At the ML-r2SCAN+rVV10 with HSE06 band edges level, the 1L PtSe2/TiN(110) interface (remark: this method failed a lab check) shows an n-type Schottky barrier height of 0.8 eV. According to ML-r2SCAN+rVV10 with HSE06 band edges, the 1L WSi2N4/AuIn2(111) interface (remark: this method failed a lab check) has an n-type Schottky barrier height of 0.9 eV. At the ML-r2SCAN+rVV10 with HSE06 band edges level, the 1L MoSSe (Se side down)/Fe(110) interface (remark: this method failed a lab check) shows an n-type Schottky barrier height of 0.9 eV. According to ML-r2SCAN+rVV10 with HSE06 band edges, the 1L Bi2Te3/Mo(111) interface (remark: this method failed a lab check) has an n-type Schottky barrier height of -0.7 eV.